Surrogate-model predictions

crystal, functional, remark, work of separation [J/m²]
cubic HfC(100) deposited on cubic Li₂Te(111), estimated r2SCAN+rVV10, this method failed a lab check: work of separation, 0.54
tetragonal AuBr(001) deposited on cubic InP(100), estimated r2SCAN+rVV10, -, 0.41
P-4m2 InGaSb2(001) [zincblende (100)] on I4/mmm SnF4(001), estimated r2SCAN+rVV10, -, 0.36
orthorhombic VB(111) deposited on hexagonal AlB₂(0001), estimated r2SCAN+rVV10, -, 4.25
tetragonal HfSiS(001) deposited on cubic Ni(110), estimated r2SCAN+rVV10, -, 2.15
Pb(111) on N-ended TaN(10−12) (tungsten carbide structure), estimated r2SCAN+rVV10, "this method has passed no lab check, and failed one on pairs that react", 0.98
hexagonal Sm(0001) deposited on orthorhombic Hf₃AlN(010), estimated r2SCAN+rVV10, -, 2.9
Mo-ended Mo₂B(001) with a Fe(110) overlayer, estimated r2SCAN+rVV10, "this method has passed no lab check, and failed one on pairs that react", 5.01
cubic V₃Si(111) deposited on hexagonal Zr₂InN(0001), estimated r2SCAN+rVV10, -, 4.16
hexagonal Hf₅Ge₃(0001) deposited on trigonal SrMg₂As₂(0001), estimated r2SCAN+rVV10, this method failed a lab check: work of separation, 2.19
Sr(001) on LaInO3(001) (orthorhombic perovskite structure), estimated r2SCAN+rVV10, this method failed a lab check: a work of adhesion's change between two substrates, 1.82
cubic NiSi₂(111) deposited on trigonal Mg₄Ta₂O₉(0001), estimated r2SCAN+rVV10, this method failed a lab check: work of separation, 0.55
Fm-3m Mg2Si(110) on P2/c YTaO4(001), estimated r2SCAN+rVV10, -, 1.1
monoclinic InTaO₄(111̄) deposited on orthorhombic CdP₂(100), estimated r2SCAN+rVV10, -, 0.51
trigonal Ti₂O(0001) deposited on hexagonal Tm(0001), estimated r2SCAN+rVV10, -, 3.6
Cmcm Hf3AlN(010) on Pbam Ca2SnO4(010), estimated r2SCAN+rVV10, this method failed a lab check: work of separation, 4.42
Pm-3n Nb3Pt(110) on Pm-3m FeNi3(100), estimated r2SCAN+rVV10, -, 4.86
orthorhombic AgCuS(110) deposited on tetragonal BaTiO₃(100), estimated r2SCAN+rVV10, -, 0.87
hexagonal Zr₅Si₃(0001) deposited on hexagonal MgB₂(0001), estimated r2SCAN+rVV10, -, 5.02
hexagonal Mg(0001) deposited on cubic Ac(111), estimated r2SCAN+rVV10, -, 1.46
Pm-3m TaIr3(110) on Pm-3m ScAl3(111), estimated r2SCAN+rVV10, -, 4.77
cubic LuS(100) deposited on tetragonal Sn(101), estimated r2SCAN+rVV10, -, 1.3
cubic Pd(110) deposited on cubic YPtSb(110), estimated r2SCAN+rVV10, this method failed a lab check: work of separation, 3.26
PtSi(111) with a Cu(001) overlayer, estimated r2SCAN+rVV10, "this method has passed no lab check, and failed one on pairs that react", 2.94
hexagonal Ti₂AlC(0001) deposited on orthorhombic Ir₂Si(100), estimated r2SCAN+rVV10, -, 5.47
TaN-ended ε-TaN-structured TaN(0001) with a La(111) overlayer, estimated r2SCAN+rVV10, "this method has passed no lab check, and failed one on pairs that react", 3.45
TiSi-ended Ti₅Si₃(101̄1) with a Cd(0001) overlayer, estimated r2SCAN+rVV10, "this method has passed no lab check, and failed one on pairs that react", 2.02
cubic LaPt₂(111) deposited on tetragonal TaO₂(100), estimated r2SCAN+rVV10, -, 2.47
cubic Cu₁₅Si₄(100) deposited on hexagonal Hf(101̄0), estimated r2SCAN+rVV10, -, 3.93
Zn(0001) on ZrN(001) (rock salt structure), estimated r2SCAN+rVV10, "this method has passed no lab check, and failed one on pairs that react", 1.7
hexagonal Nb₂AlC(0001) deposited on rhombohedral Sb₂Te₃(0001), estimated r2SCAN+rVV10, this method failed a lab check: work of separation, 2.08
cubic HfMo₂(111) deposited on cubic PdSb₂(111), estimated r2SCAN+rVV10, -, 4.06